Output of a DFT surrogate for real and hypothetical materials (not calculations):

At the ML-r2SCAN+rVV10 level, CaGaGeAs<sub>3</sub> (No. 9) shows a bulk modulus of 53 GPa.

At the ML-r2SCAN+rVV10 level, amorphous Sb20Sn7As10Te63 (remark: a learned potential made the glass) shows a Young's modulus of 22 GPa.

According to ML-r2SCAN+rVV10 with HSE06 band edges, Ir(111) on rock salt-structured NaF(001) has an electron barrier of 5.0 eV.

At the ML-r2SCAN+U level, SrV<sub>4</sub>Se<sub>9</sub> (No. 121) shows a mean linear thermal expansion at 300 K of 15 ppm/K.